Throughout this document, values are a machine-learned model's estimates of what the named functional would produce, not calculations or measurements. Some random noise has been added.

The value we adopt for the surrogate HSE06 incremental interstitial binding energy of silicon containing one Au atom in an interstitial position attached to the dopant-decorated vacancy InV (remark: all defects neutral) is about 4.3 eV.
The entry for Zn at an interstitial site attached to a vacancy decorated with four Ga on adjacent substitutional sites in silicon records the surrogate HSE06 incremental binding energy (separate cluster and interstitial minus the combined complex, all neutral) as 3.3 eV.
The surrogate HSE06 result for the total binding energy (fully separated minus clustered, neutral charge states throughout) of the vacancy-dopant cluster SbZnV in Si is 3.53 eV.
Applied to a complex of an extra Ag atom between lattice sites and the Li interstitial at nearest-neighbour separation in germanium, surrogate HSE06 gives the complex binding energy (sum of the two neutral formation energies minus that of the neutral pair) as 0.71 eV.
Applied to a vacancy decorated with one N and three Ge on adjacent substitutional sites in Si, surrogate HSE06 gives the total binding energy (energy released on assembling the neutral cluster from isolated neutral defects) as about 3.52 eV.
The surrogate HSE06 result for the binding energy of a single Mg atom replacing Ge directly beside a single Zr atom replacing Ge in SiGe, ordered as zinc blende (the real alloy is random) (remark: all defects neutral) is 1.8 eV.
The surrogate HSE06 data give the binding energy (neutral pair relative to its separate neutral parts, positive if bound) for a defect pair in Ge (Fd-3m) with the Zn-on-Ge substitution next to a substitutional Sn atom as about 0.4 eV.
For substitutional P on the Ge site and W on the Si sublattice side by side in SiGe, ordered as zinc blende (the real alloy is random), the neutral complex binding energy expected from surrogate HSE06 is 1.9 eV.
With the surrogate HSE06 functional, the pairwise binding energy for Mn occupying one Ge site immediately neighbouring substitutional W on the Ge site in SiGe (F-43m) (remark: all defects neutral) works out to about 0.6 eV.
If surrogate HSE06 is used for the Ti interstitial held at the Zn2V complex in silicon (remark: all defects neutral), the resulting stepwise interstitial binding energy is 2.1 eV.
Next is a vacancy with one B and three Bi on neighbouring lattice sites in Si (Fd-3m), where surrogate HSE06 puts the total binding energy (neutral cluster relative to all its separate neutral parts, positive if bound) at 6.39 eV.
